Surrogate-model predictions for real and hypothetical materials (not simulated directly)

Calculations on orthorhombic K2EuTa5O15 (space group Pbam, #55) with ML-r2SCAN meta-GGA yield a density of 7.69 g/cm^3. With ML-r2SCAN meta-GGA, we obtain for tetragonal LiIr2Si2 (space group I4/mmm, #139) a density of 10.2 g/cm^3.